Estimates, from a fitted model

Columns: ML-estimated electron affinity [electron-volts]; ML-estimated maximum zone-centre phonon frequency [cm⁻¹]; ML-estimated bandgap [electron-volts]; ML-estimated microhardness [GPa]; ML-estimated atomic volume [Å³]
Zn1.4Sn0.6N2 is 4.31 692 1.4 9 12.6
antimony pentasulfide is 4.19 429 1.9 0.9 25
CH6ISnCl3 is 3.25 2766 2.9 0.8 18.2
Cs1.97K0.03AgBiBr6 (Fm-3m, #225) is 3.75 179 2.1 0.72 36
ordered Na0.5Cs2.5Sb is 0.97 164 1.1 0.71 45
Sb1.8As0.2Se3 is 4.27 234 1.1 0.76 27
Ba2GaSbS5 is 3.04 397 2.6 2.0 27
K11P3S13 is 1.76 575 3.5 1.0 28
CaCu2SnS4 is 3.82 361 1.9 2.5 22
AgGa2H2S2ClO2 is 3.84 2157 3.4 2.1 16.9
K2MnSiO4 is 0.79 938 4.2 3.3 15.4
TePH9C3Cl2 is 2.61 3015 3.5 1.0 13.6
GeS0.9Se0.1 is 4.03 322 1.5 1.5 21
Sn3H20C5N3Cl13 is 3.34 2845 3.7 0.9 15.7
CsO1.57Te0.3 is 0.62 729 3.5 2.2 22
K2NaAg3C6P6 is 3.05 1726 2.8 2.7 24